Predictions of a model fitted to DFT for known or invented materials

Task: estimate the ML-r2SCAN+rVV10 result for triclinic NaC$_3$H$_2$O$_3$N$_3$·H$_2$O (P$\bar{1}$, #2).
Answer: C44 11.1 GPa

Q: What does ML-r2SCAN give for tetragonal Cu$_4$HfZn$_2$Zr (P4/mmm, #123)?
A: The C44 is 74.3 GPa.

Task: estimate the ML-r2SCAN result for tetragonal Na$_{10}$PbSb$_5$ (I422, #97).
Answer: C44 14.6 GPa

Q: What does ML-r2SCAN+rVV10 give for rhombohedral AgOsRhSr$_4$Zn (R$\bar{3}$m, #166)?
A: The C44 is 15.9 GPa.

Task: estimate the ML-r2SCAN+rVV10 result for tetragonal SeSiTa (P4/nmm, #129).
Answer: C44 16.5 GPa

Task: estimate the ML-r2SCAN+rVV10 result for monoclinic AuGeTe (C2/m, #12).
Answer: C44 18.1 GPa

Task: estimate the ML-r2SCAN result for monoclinic Ag$_8$CuGa$_2$ (C2/m, #12).
Answer: C44 39.2 GPa

Q: What does ML-r2SCAN give for tetragonal BiNiTm (P4/mmm, #123)?
A: The C44 is 42.4 GPa.

Task: estimate the ML-r2SCAN result for hexagonal PtTmZn (P$\bar{6}$2m, #189).
Answer: C44 44.2 GPa

Q: What does ML-r2SCAN give for HfTiNbC3 (P-1)?
A: The C44 is 205.0 GPa.

Q: What does ML-r2SCAN give for LaYCo2Si4 (Amm2)?
A: The C44 is 70.9 GPa.

Task: estimate the ML-r2SCAN result for SrGeBr6 (P-1).
Answer: C44 7.1 GPa

Task: estimate the ML-r2SCAN result for orthorhombic CaFeOPo (Pnma, #62).
Answer: C44 23.6 GPa

Task: estimate the ML-r2SCAN result for orthorhombic Au$_{11}$InRh$_3$Sr$_6$ (Immm, #71).
Answer: C44 22.2 GPa

Q: What does ML-r2SCAN+rVV10 give for MgSc2S4 (P21/m)?
A: The C44 is 31.6 GPa.

Q: What does ML-r2SCAN give for Cu6GaGe (P-6m2)?
A: The C44 is 48.6 GPa.

Q: What does ML-r2SCAN give for tetragonal PdRu$_2$Sc$_3$ (P4/mmm, #123)?
A: The C44 is 49.8 GPa.

Task: estimate the ML-r2SCAN result for orthorhombic Al$_5$Ir$_2$La (Immm, #71).
Answer: C44 42.9 GPa

Q: What does ML-r2SCAN give for monoclinic Pd$_8$Rh$_2$Sb (C2/m, #12)?
A: The C44 is 70.9 GPa.

Task: estimate the ML-r2SCAN+rVV10 result for tetragonal Sb$_5$SiY$_8$ (I$\bar{4}$, #82).
Answer: C44 28.3 GPa

Task: estimate the ML-r2SCAN result for tetragonal AuNiV$_2$ (P4/mmm, #123).
Answer: C44 109.6 GPa

Q: What does ML-r2SCAN give for tetragonal Ca$_2$Fe$_3$IrPd$_4$ (P$\bar{4}$m2, #115)?
A: The C44 is 41.9 GPa.

Task: estimate the ML-r2SCAN result for orthorhombic NiSn$_4$Sr (Cmcm, #63).
Answer: C44 18.2 GPa

Q: What does ML-r2SCAN give for IrSiS (P21/c)?
A: The C44 is 101.9 GPa.

Q: What does ML-r2SCAN give for rhombohedral Au$_2$NTi$_2$ (R$\bar{3}$m, #166)?
A: The C44 is 44.3 GPa.

Task: estimate the ML-r2SCAN result for monoclinic LaN$_2$Ni (Cc, #9).
Answer: C44 57.7 GPa

Task: estimate the ML-r2SCAN result for tetragonal BrCsF$_3$Sb (I$\bar{4}$2m, #121).
Answer: C44 5.9 GPa

Q: What does ML-r2SCAN give for orthorhombic Ba$_2$F$_9$Zn$_2$ (Pnma, #62)?
A: The C44 is 26.0 GPa.

Task: estimate the ML-r2SCAN result for Mg3Cr3RePd42 (P-42m).
Answer: C44 75.8 GPa

Task: estimate the ML-r2SCAN result for tetragonal Li$_2$Mo$_2$O$_{16}$SrY$_4$ (P$\bar{4}$2m, #111).
Answer: C44 35.0 GPa

Q: What does ML-r2SCAN+rVV10 give for triclinic B$_9$Cl$_2$H$_{16}$NNdO$_8$ (P$\bar{1}$, #2)?
A: The C44 is 9.8 GPa.

Task: estimate the ML-r2SCAN result for Y(SeO3)Cl (Pnma).
Answer: C44 17.4 GPa